In place of calculations or measurements, all entries below give a machine-learned model's estimate of what the named method would yield. Some random noise has been added.

Estimated film-substrate work of separation (including relaxation, with the impurity remaining on the surface where it is more stable) for Ir (111) bonded to Sr-terminated orthorhombic perovskite-type SrHfO$_3$ (010) with 9.0 oxygen atoms per square nanometre in between (remark: this method failed a lab check: a work of adhesion's change between two substrates) (ML-estimated r2SCAN+rVV10): 0.9 J m-2.
In the case of the Sr (001)/CrB-type YSi (010) interface after the addition of chlorine at 0.44 monolayer coverage (remark: this method has passed no lab check, and failed one on pairs that react), the work of separation from ML-estimated r2SCAN+rVV10 is about 1.0 J m-2.
Evaluating the impurity-modified work of separation for fluorite-type CoSi$_2$ (110) covered first with chromium at an areal density of 9.2 nm^-2 and then with Bi (0001) (remark: not checked against measurements) with ML-estimated r2SCAN gives 1.2 J m-2.
Going by ML-estimated r2SCAN, the relaxed separation energy per unit area for TiN (001) bonded to rock salt-type MgO (110) with 1.2e15 atoms/cm² of hydrogen in between (remark: not checked against measurements) should be 0.3 J m-2.
We consider the Au (111)-on-SiC (110) (zinc blende type) interface carrying 4.3 atoms of titanium per square nanometre (remark: not checked against measurements), for which the ML-estimated r2SCAN relaxed work of separation is about 2.2 J m-2.
The entry for an overlayer of In (101) on ZrO$_2$ (111) (baddeleyite type) with 3.4e14 atoms/cm² of carbon at the buried interface (remark: not checked against measurements) records the ML-estimated r2SCAN work of adhesion (energy per area to part the interface into relaxed surfaces, leaving the impurity where the energy is lower) as 0.2 J m-2.
Based on ML-estimated r2SCAN, the relaxed film-substrate work of separation for Pb (111)/rutile-type MgF$_2$ (110) with oxygen at a dose of 5.1e14 cm^-2 between film and substrate (remark: not checked against measurements) is estimated at about 0.4 J m-2.
The predicted work of separation for the Mo (110)/matlockite-type LaOCl (001) stack with a sheet density of 8.3e14 sulfur atoms per cm² between the layers (remark: not checked against measurements), using ML-estimated r2SCAN, is 0.2 J m-2.
In this work, the impurity-modified work of separation for Mo (110) deposited over an amount of carbon equivalent to 1/2 ML on rock salt-type NbC (001) (remark: not checked against measurements) at the ML-estimated r2SCAN level is about 2.80 J m-2.
For the Cu (111)/Ta-terminated TaN (0001) (tungsten carbide type) interface with 7.7e14 atoms/cm² of hydrogen (remark: not checked against measurements), the interfacial work of separation (both surfaces relaxed, impurity retained by the one that binds it more strongly) at the ML-estimated r2SCAN level of theory is 2.80 J m-2.
The ML-estimated r2SCAN data give the interfacial work of separation for the Co (0001)/SiO$_2$ (101) (α-cristobalite type) interface with hydrogen at 0.12 monolayer coverage (remark: not checked against measurements) as 0.1 J m-2.
For reference, the ML-estimated r2SCAN+rVV10 relaxed work of separation for Nb (110) in contact with CuAl2-type Ta$_2$B (101) across an interface containing 1.1e15 atoms/cm² of sulfur (remark: this method has passed no lab check, and failed one on pairs that react) is 3.1 J m-2.
Applied to Al (111)/Nb-terminated aluminium diboride-type NbB$_2$ (0001) with an amount of sulfur equivalent to 1/4 ML between film and substrate (remark: not checked against measurements), ML-estimated r2SCAN gives the relaxed work of separation (impurity left on the energetically preferred surface) as 1.72 J m-2.
Going by ML-estimated r2SCAN, the relaxed adhesion energy (work per area to split the interface, minimized over which surface keeps the impurity) for Sn (100) deposited over 0.50 ML of zirconium on Ga$_2$O$_3$ (100) (β-gallia type) (remark: not checked against measurements) should be 0.82 J m-2.
We consider the K (110)/calcium hexaboride-type LaB$_6$ (111) interface with 1.2e15 hydrogen atoms per square centimetre (remark: not checked against measurements), for which the ML-estimated r2SCAN relaxed work of separation (cost per unit area of detaching the film, with the impurity on the more favourable face) is about 0.6 J m-2.
The table lists the ML-estimated r2SCAN+rVV10 relaxed work of separation (impurity left on the energetically preferred surface) for a layer of Ir (111) on a substrate of ruthenium diboride-type RuB$_2$ (110) with chlorine at a dose of 7.6e14 cm^-2 sandwiched between them (remark: this method has passed no lab check, and failed one on pairs that react) as 0.35 J m-2.
For the relaxed adhesion energy (work per area to split the interface, minimized over which surface keeps the impurity) of a film of W (110) on rock salt-type TiN (001) with boron at 1/3 monolayer coverage at the interface (remark: this method has passed no lab check, and failed one on pairs that react), ML-estimated r2SCAN+rVV10 yields 3.0 J m-2.
